Machine-learning estimates for known or invented materials (not simulated directly)

We ran ML-r2SCAN+rVV10 on glassy Ta–La–Sb–Se (22 at.% Ta, 19 at.% La, 2 at.% Sb and 57 at.% Se) (remark: a learned potential made the glass) and found that its Young's modulus is 48.5 GPa.
When CrTe2IO8 (C2/m) is calculated with ML-r2SCAN+U, the hole mass is 4.5 m_e.
When MgF2(100) on top of Nb3Ge(100) is calculated with ML-r2SCAN+rVV10 (remark: this method failed a lab check), the work of separation is 0.92 J/m².
We ran ML-DFT-r2SCAN on an amorphous SiO2–HfO2 dielectric stack whose Ba–Cs–O interlayer contains 3.6×10¹⁴ cations per square centimetre (50% Ba and 50% Cs) (remark: a learned potential made the glass; this method failed a lab check; the HfO2 is largely crystalline) and found that its threshold shift is -1.845 V.